These calculated values have been blurred a little, so none is exact.

For the change in band lineup (Al0.25Ga0.75N minus GaN) for the Al0.25Ga0.75N/GaN(0001) heterostructure with an interfacial N atom replaced by Sb (at a coverage of 0.71 × 10¹⁴ atoms cm⁻²), the approximate r2SCAN value is -0.1 eV.
In this work, the conduction band offset (TeO2 relative to WSe2) for a TeO2/WSe2 heterobilayer at the approximate r2SCAN+rVV10 with HSE06 band edges level is 0.3 eV.
The predicted complex binding energy (neutral pair from neutral constituents, positive means attraction) for a defect pair of arsenic-site sulfur and the hydrogen interstitial (S_{As}–H_{i}) in cubic AsGa, using approximate HSE06, is 1.45 eV.
Property: diffusivity activation energy EA; system: vacancy-assisted diffusion of substitutional indium on cobalt sites in hcp Co (P63/mmc, No. 194); approximate r2SCAN value: 2.1 eV.
For a system consisting of a defect pair of oxygen-site sulfur and oxygen-site sulfur (S_{O}–S_{O}) in α-quartz O2Si, the approximate HSE06 transition level ε(0/+) measured down from the CBM is about 5.5 eV.
Entry for a defect pair of gallium-site magnesium and gallium-site magnesium (Mg_{Ga}–Mg_{Ga}) in zinc-blende AsGa: approximate HSE06 complex binding energy (neutral pair from neutral constituents, positive means attraction) = about -0.78 eV.
With exchange and correlation described by approximate r2SCAN, the highest saddle-point energy for solute jumps for vacancy-assisted diffusion of substitutional chromium on zirconium sites in rock-salt NZr (Fm-3m, No. 225) (remark: The lowest form has the vacancy as far from the guest as the definition allows, so they may repel, and be kept together only by the definition) is about 2.01 eV.
For a defect pair of a germanium vacancy and the hydrogen interstitial (V_{Ge}–H_{i}) in argutite (GeO2) (remark: the host may rearrange around v_Ge–H_i(+1); the host may rearrange around v_Ge–H_i(0); v_Ge–H_i can rearrange into a lower defect), we find the approximate r2SCAN transition level ε(0/+) measured from the VBM to be 0.23 eV.
The approximate HSE06 prediction for the segregation energy from bulk GaN of C in place of N at the interface of In0.25Ga0.75N on GaN(0001) (2.85×10¹⁴ per cm²) is about -0.1 eV.
